ML-estimated lattice constant a of I4/mmm PrGaB2Rh2 is 6.04 Angstrom at RT.